Values estimated by a neural network for materials that may not exist (not simulated directly).

ML-r2SCAN meta-GGA run on Sr7ZnAl12O24S2 in R3m, #160, (11-20) slab finished: E_vac − E_VBM = 4.17 eV